The numbers that follow are not calculations or measurements: all are machine-learned estimates of what the specified method would give. Some random noise has been added.

What does ML-r2SCAN give for the relaxed work of adhesion of Cu(111) in contact with B-ended rhenium diboride-type ReB2(0001) across an interface containing Cl at an areal density of 5.9 nm^-2 (remark: not checked against measurements)? 0.1 J/m².
The ML-r2SCAN functional places the relaxed work of separation (impurity left on the energetically preferred surface) for the Co(0001)/TiO2-ended SrTiO3(001) (cubic perovskite structure) interface with an amount of H equivalent to 1/4 ML (remark: not checked against measurements) at 0.9 J/m².
With exchange and correlation described by ML-r2SCAN+rVV10, the work of separation for an interface holding H at an areal density of 4.1 nm^-2 between Na(110) and Ru-ended caesium chloride-type RuSi(111) (remark: this method has passed no lab check, and failed one on pairs that react) is about 1.9 J/m2.
The ML-r2SCAN+rVV10 prediction for the impurity-modified work of separation of the Tl(0001)/B-ended aluminium diboride-type TaB2(0001) junction incorporating 13.5 atoms of F per square nanometre (remark: this method has passed no lab check, and failed one on pairs that react) is 0.4 J/m².
The ML-r2SCAN prediction for the relaxed adhesion energy (work per area to split the interface, minimized over which surface keeps the impurity) of the interface between TiN(001) and YF3(010) (β-YF3 structure) containing an amount of H equivalent to 0.46 ML (remark: not checked against measurements) is 0.4 J/m2.
Next is a film of AgMg(110) on Mg-ended aluminium diboride-type MgB2(0001) with 1.3e15 B atoms per square centimetre at the interface (remark: this method has passed no lab check, and failed one on pairs that react), where ML-r2SCAN+rVV10 puts the work of separation at 1.8 J/m2.
We report the ML-r2SCAN interfacial work of separation (both surfaces relaxed, impurity retained by the one that binds it more strongly) for Pt(001) on RuO2(100) (rutile structure) with F at 10.8 atoms per nm² between them (remark: not checked against measurements) as about 1.36 J/m2.
For the relaxed film-substrate work of separation of an overlayer of Ru(0001) on Zr-ended ZrB2(0001) (aluminium diboride structure) with an amount of Cr equivalent to 0.31 ML at the buried interface (remark: not checked against measurements), ML-r2SCAN yields about 3.4 J/m².
We consider Ru(0001) on LiF(001) (rock salt structure) with 3/4 ML of Cl trapped beneath the film (remark: this method failed a lab check: a work of adhesion's change between two substrates), for which the ML-r2SCAN+rVV10 film-substrate work of separation (including relaxation, with the impurity remaining on the surface where it is more stable) is 0.41 J/m².
